Surrogate-model predictions

Mo occupying one Hf site immediately neighbouring W substituting for Hf in monoclinic HfO2 (space group P21/c) was studied in surrogate HSE06 (remark: shallow levels aren't counted), where its thermodynamic charge transition level (+4/+3) from the valence band equals 2.21 eV.

Interstitial Na adjacent to Ca occupying one Al site in corundum (Al2O3) was studied in surrogate HSE06 (remark: shallow levels aren't counted), where its transition level above valence band (+1/0) equals 0.74 eV.